Estimated by a model fitted to DFT

* 4H-SiC (P63mc), Y on Si's site next to interstitial Na: estimated HSE06 hybrid DFT binding energy (positive if they attract) (Fermi level at the valence band's top) 0.32 eV